In Al0.87B0.13N the ML-estimated electron affinity is 1.6 eV at room temperature.